Estimated by a model fitted to DFT

With ML-estimated DFT-HSE06, we obtain for N at an interstitial site adjacent to a Fe-on-Hf substitution in monoclinic HfO2 in P21/c, No. 14 a binding energy (positive if they attract) (Fe_Hf(-1) + N_i(0) → Fe_Hf–N_i(-1)) of 0.86 eV.